Crystal & Symmetry & Theory & k²_max (thickness-shear mode) [%] \\
\hline
Rb$_{4}$IBr$_{3}$O$_{12}$ & R3c & ML-r2SCAN & 5.0 \\
Nb$_{4}$Co$_{5}$As$_{5}$ (niobium cobalt arsenide) & I$\bar{4}$ & ML-r²SCAN+rVV10 and r²SCAN & 0.2 \\
Mg$_{2}$Te$_{2}$IrW$_{3}$S$_{8}$ & P1 & ML-r²SCAN+rVV10 and r²SCAN & 0.8 \\
Ti$_{11}$VO$_{24}$ (titanium vanadium oxide) & P1 & ML-r²SCAN+U and HSE06 & 1.2 \\
NiZnGeF$_{6}$ & P312 & ML-r²SCAN+U and HSE06 & 4.8 \\
K$_{2}$CaCdSb$_{2}$ (potassium calcium cadmium antimonide) & Pmc2$_{1}$ & ML-r²SCAN+rVV10 and r²SCAN & 3.8 \\
Y$_{2}$MgSiO$_{6}$ & R3 & ML-r2SCAN & 11.9 \\
CaHfAs$_{2}$O$_{8}$ & I$\bar{4}$m2 & ML-r2SCAN & 2.3 \\
Hf11VO24 & P1 & ML-r²SCAN+U and HSE06 & 1.1 \\
CdFe3(AsO4)(SeO4)(OH)6 & R3m & ML-r²SCAN+U and HSE06 & 1.4 \\
InCdPS & I2$_{1}$2$_{1}$2$_{1}$ & ML-r²SCAN+rVV10 and r²SCAN & 1.3 \\
BaGe$_{6}$N$_{8}$ & Imm2 & ML-r2SCAN & 2.4 \\
InNHfF$_{6}$ & C2 & ML-r²SCAN+U+rVV10 and HSE06 & 4.8 \\
RhAgGeO$_{4}$ & I$\bar{4}$ & ML-r2SCAN & 3.4 \\
MnSc2TiO6 & R3 & ML-r²SCAN+U and HSE06 & 2.1 \\
ordered W$_{0.75}$Mo$_{0.25}$S$_{2}$ & P$\bar{6}$m2 & ML-r²SCAN+rVV10 and r²SCAN & 0.0 \\
Mg$_{3}$BeTe$_{4}$ (magnesium beryllium telluride) & I$\bar{4}$2m & ML-r²SCAN+rVV10 and r²SCAN & 0.5 \\
Mn$_{3}$CrO$_{8}$ (manganese chromium oxide) & P6$_{3}$mc & ML-r²SCAN+U and HSE06 & 0.8 \\
Ba3YCr2O8 & P1 & ML-r²SCAN+U and HSE06 & 1.9 \\
BiTiNbO6 & P1 & ML-r2SCAN & 2.2 \\
TeS$_{5}$ & Cc & ML-r²SCAN+rVV10 and r²SCAN & 19.8 \\
V$_{3}$SiZn$_{2}$O$_{8}$ & P1 & ML-r²SCAN+U and HSE06 & 4.4 \\
NaIO$_{3}$ & R3c & ML-r2SCAN & 28.2 \\
Zr$_{2}$Pt$_{2}$GaSb (zirconium platinum gallium antimonide) & I$\bar{4}$2d & ML-r2SCAN & 0.2 \\